FeY4Si3 (I4/mcm) | ML-DFT (r2SCAN) | Poisson's ratio ν: 0.249
YCo3Al7 (R-3c) | ML-DFT (r2SCAN) | atomisation energy per atom: 4.42 eV atom⁻¹
Cu4Pt2TaSi4 (Immm) | ML-DFT (r2SCAN) | solar absorptance of an opaque sample: 45.5 %
SnAcKSe4 (P2_1/m) | ML-r2SCAN+rVV10 shifted to the HSE06 gap | maximum theoretical PV efficiency for a 0.5-micrometer-thick absorber (direct absorption only): 10.5 %
Mo(110) on MoSi2(001) | ML-r2SCAN+rVV10 (remark: this method failed a lab check) | adhesion work (no more than twice the surface energy of the metal): 4.80 J/m2
W12Mo9CoInTh2Ba (P4/mmm) | ML-DFT (r2SCAN) | minimum unscreened plasma energy over polarizations: 1.36 eV
RbPO (I4/mmm) | ML-DFT (r2SCAN) | ω_LO,max: 914 cm^-1
ScZr5C6 (C2/m) | ML-DFT (PBEsol) | Young's modulus: 371 GPa
Y6Mg2ZnO12 (P1) | ML-r2SCAN+U shifted to the HSE06 gap | direct absorption edge (α = 1 μm⁻¹): 5.37 eV
FeBe2Si2CO8 (R3) | ML-r2SCAN+U | min(E_non-FM) − E_FM: -1 meV per magnetic atom
GaHg2RbS4 (I-42m) | ML-HSE06+D3 | estimated minimum direct energy gap: 2.20 eV
ordered Bi2Se0.5S2.5 (Imma) | ML-hybrid DFT (HSE06) | estimated band gap with SOC: 0.37 eV